ML-r2SCAN predicts that the (10-10) surface of Y3Ni10Pt4W6 in P63/mmc, no. 194 has a work function Φ of 4.0 eV.
ML-r2SCAN gives CoGa2Te2 in Ibam, no. 72 an E_form of -0.2 eV/atom.
ML-r2SCAN predicts that Hf2Sc3Al6In5Cu4 in P4/mmm, no. 123 has a bare plasma frequency ωpl of 3.7 eV.
ML-HSE06 gives CoPt53 in F-43m, no. 216 a predicted energy band gap of 0.0 eV.
ML-r2SCAN+rVV10 with HSE06 band edges gives Pm-3m FeCo(110) on Fm-3m CdO(100), fit 2 (remark: this method failed a lab check) an n-type Schottky barrier of -1.0 eV.
ML-r2SCAN+rVV10 gives Mg5Be2Cd2Te4Se5 in Cm an E_form of -1.0 eV/atom.
ML-r2SCAN+D3 predicts that amorphous As62Ge38 (remark: a learned potential made the glass) has a formation energy per atom of 0.0 eV/atom.
ML-r2SCAN+U gives MnIn(SO4)3 in R3c, no. 161 (remark: without LO-TO splitting) a top zone-centre optical mode of 1313 cm^-1.
ML-r2SCAN gives the (0 0 1) surface of Fe2Co13 in P-1, no. 2 a specific surface energy of 2.5 J/m^2.
ML-r2SCANh predicts that AgGaV2O7 in P-1 has a predicted energy band gap of 2.9 eV.
ML-r2SCAN gives Al0.62Si0.34Y0.04O1.67 glass (remark: a learned potential made the glass) a formation energy per atom of -3.1 eV/atom.
ML-r2SCAN predicts that Ho4SeS2 in R-3m has a bare plasma frequency ωpl of 2.5 eV.